Learned estimates of DFT results for known or invented materials (not first-principles results).

With ML-r2SCAN+rVV10, we obtain for Cs2BaEu2Zn3I14 (Pbcm) an effective mass of electrons of 0.59 m_0.
Calculations on triclinic C₂₆H₄₀O₂ (#2) with ML-r2SCAN+rVV10 yield an effective mass of electrons of 6.3 m_0.
With ML-r2SCAN+U, we obtain for orthorhombic FeAsO₃ (#62) an effective mass of electrons of 5.3 m_0.
With ML-r2SCAN+U, we obtain for orthorhombic Ba₃Mn₃Zn₂O₃F₁₃ (#38) an effective mass of electrons of 6.5 m_0.